Learned estimates of DFT results for real and hypothetical materials (not simulated directly):

ML-r2SCAN+rVV10 gives Fm-3m Pt(100) on P42/mnm SnO2(100), fit 2 (remark: this method failed a lab check) a work of separation of 1.60 J/m².